Surrogate-model predictions

[estimated HSE06] ferroelectric orthorhombic HfO2, silver substituting for hafnium next to tungsten in place of one hafnium atom: charge-conserving binding energy for Ag_Hf(0) + W_Hf(+2) → Ag_Hf–W_Hf(+2) = 0.39 eV
[ML-HSE06] 4H-SiC, H on the Si site beside B on the Si site (remark: shallow levels aren't counted): ε(-1/-2) referenced to the valence band edge = 1.2 eV
[ML-HSE06] α-Al2O3 in R-3c, Ca on Al's site next to interstitial Fe (remark: shallow levels aren't counted): +1/0 level below the conduction band minimum = 4.51 eV
[ML-r2SCAN] GaN in P63mc, interstitial tantalum diffusion, wurtzite, charge +4: migration barrier = 1.63 eV
[surrogate HSE06] monoclinic ZrO2, Nb on the Zr site beside Ba in place of one Zr atom: binding energy (positive if they attract) (Ba_Zr(-2) + Nb_Zr(0) → Ba_Zr–Nb_Zr(-2)) = 0.2 eV